Machine-learning estimates (not first-principles results):

compound	space group	system	theory	remark	result
Ni2TiO4	Cm	-	ML-DFT-r2SCAN	-	hole eff. mass 3.4 mₑ
AsTeSe glass (atomic ratio As:Te:Se = 21:76:3)	-	-	ML-r2SCAN+D3	a learned potential made the glass	predicted band gap (tail states excluded) 0.92 eV
SiMgSn2	R3m	-	ML-DFT-r2SCAN	-	predicted band-gap energy 0.00 eV
Mg2NiTa2O8	C2/c	300 K	ML-r2SCAN+U	-	isotope-pure lattice thermal conductivity (LTC) 5.7 W/mK
SrSeO3	Pnma	Sr interstitial migration, ion charge: 2, path: the easiest	ML-r2SCAN on a learned potential's paths	-	diffusion energy barrier 0.47 eV
Hf(0001) on BaWO4(001) (scheelite structure)	-	-	ML-r2SCAN+rVV10 with HSE06 band edges	-	n-type Schottky barrier height 1.36 eV
CaBi(101)	P42/mmc	-	ML-RPBE	-	ΔE_H (RPBE) 0.03 eV
Y3Si2Ni4Sn2	P21/m	-	ML-DFT-r2SCAN	-	plasma energy ħω_p 3.15 eV